# Output of a DFT surrogate

ML-r²SCAN gives La2Sc3Mn3Zn2Pt20 (Fddd) a ρ·λ of 24 ×10⁻¹⁶ Ω m².
ML-r²SCAN+U predicts that Tl4Ni7(AsO4)6 (Cm) has an elastic constant C$_{13}$ of 61 GPa.